# Properties predicted by machine learning for materials that may not exist (not calculations)

amorphous zinc germanium oxide (Ge/(Zn+Ge) = 0.36) by ML-DFT (r2SCAN) (remark: a learned potential made the glass) → DC dielectric constant 11